Surrogate-model predictions

surrogate HSE06 gives the O$_{\mathrm{Al}}$-Fe$_{\mathrm{Al}}$ associate in alpha-Al$_2$O$_3$ an E$_{bind}$ (positive means attraction) for Fe$_{\mathrm{Al}}^{0}$ + O$_{\mathrm{Al}}^{0}$ → (Fe$_{\mathrm{Al}}$-O$_{\mathrm{Al}}$)$^{0}$ of 0.84 eV. surrogate HSE06 gives S on C's site next to S on C's site in 4H-SiC in P63mc an E$_{bind}$ (positive means attraction) for neutral defects of 0.27 eV. ML-HSE06 gives the N$_{\mathrm{i}}$-Fe$_{\mathrm{i}}$ associate in diamond cubic Si in Fd$\bar{3}$m an E$_{bind}$ (positive means attraction) for Fe$_{\mathrm{i}}^{0}$ + N$_{\mathrm{i}}^{0}$ → (Fe$_{\mathrm{i}}$-N$_{\mathrm{i}}$)$^{0}$ of 1.46 eV. ML-HSE06 predicts that the B$_{\mathrm{Hf}}$-Al$_{\mathrm{Hf}}$ associate in monoclinic HfO$_2$ has an E$_{bind}$ (positive means attraction) for Al$_{\mathrm{Hf}}^{-}$ + B$_{\mathrm{Hf}}^{3-}$ → (Al$_{\mathrm{Hf}}$-B$_{\mathrm{Hf}}$)$^{4-}$ of -0.07 eV. ML-estimated HSE06 gives the Li$_{\mathrm{i}}$-Cl$_{\mathrm{i}}$ associate in cubic GaAs an E$_{bind}$ (positive means attraction) for Fermi energy at the conduction band edge of 0.64 eV.